Estimates for ideal, clean interfaces

Crystal, Method, Remark, Work of separation W_sep [J m-2]
In(101) on BiOCl(001) (matlockite structure), estimated r2SCAN+rVV10, this method failed a lab check: a work of adhesion's change between two substrates, 0.35
Fm-3m Au(110) on Ima2 Ca2Al2O5(010), estimated r2SCAN+rVV10, this method failed a lab check: work of separation, 1.12
cubic KTaO3(110) grown on cubic C(110), estimated r2SCAN+rVV10, -, 1.32
P4/mmm CoPt(001) on C2/m NbSb2(001), estimated r2SCAN+rVV10, -, 4.32
Pm-3m LiTl(110) on Pnma Ca2Ge(100), estimated r2SCAN+rVV10, this method failed a lab check: work of separation, 0.86
Pm-3m ZrRu(110) on P63/mmc Hf3Al3C5(0001), estimated r2SCAN+rVV10, -, 3.44
Fm-3m Na2Se(110) on Fm-3m K2PtCl6(100), estimated r2SCAN+rVV10, -, 0.41
tetragonal Ni3P(110) grown on NaCl-type ThGe(100), estimated r2SCAN+rVV10, -, 2.56
hexagonal Mg(10-10) grown on perovskite YScO3(100), estimated r2SCAN+rVV10, this method failed a lab check: work of separation, 1.23
Ibam Ti6Ge5(011) on I41/amd Mo2N(100), estimated r2SCAN+rVV10, -, 3.54
fluorite-type PtIn2(110) grown on marcasite-type CuSe2(010), estimated r2SCAN+rVV10, -, 1.17
P63mc PbI2(0001) on Fm-3m BaO(100), estimated r2SCAN+rVV10, -, 0.25
cubic KMgF3(100) grown on tetragonal KN3(112), estimated r2SCAN+rVV10, -, 0.5
Pt(111) on Ga2O3(0001) (corundum structure), estimated r2SCAN+rVV10, this method failed a lab check: a work of adhesion's change between two substrates, 1.23
Mn5Si3-type Y5Si3(0001) grown on hexagonal HfB2(0001), estimated r2SCAN+rVV10, -, 3.7
Fm-3m Ir(111) on Pm-3m TmTl(111), estimated r2SCAN+rVV10, -, 3.57
B2 TiRe(110) grown on orthorhombic YSi(001), estimated r2SCAN+rVV10, -, 3.12
orthorhombic Ru5Si3(110) grown on orthorhombic InS(100), estimated r2SCAN+rVV10, this method failed a lab check: work of separation, 2.05
R-3m LiPb(11-20) on Pmc21 InGaN2(010) [wurtzite (10-10)], estimated r2SCAN+rVV10, this method failed a lab check: work of separation, 1.5
AlB2-type YSi2(11-20) grown on orthorhombic Bi2O2S(021), estimated r2SCAN+rVV10, this method failed a lab check: work of separation, 1.02
foordite SnNb2O6(100) grown on orthorhombic InGaN2(010) [wurtzite (10-10)], estimated r2SCAN+rVV10, -, 1.03
Mn5Si3-type Y5Si3(0001) grown on rhombohedral Ga2O3(0001), estimated r2SCAN+rVV10, this method failed a lab check: work of separation, 3.07
hexagonal MoTe2(0001) grown on rhombohedral KPrS2(0001), estimated r2SCAN+rVV10, -, 0.23
Pm-3m VIr3(110) on I4/mmm Y2BiO2(103), estimated r2SCAN+rVV10, -, 2.32